Estimates for ideal, clean interfaces

## CuS(0001)/V(110)
ML-r²SCAN+rVV10 results
work of separation: 4.92 J/m²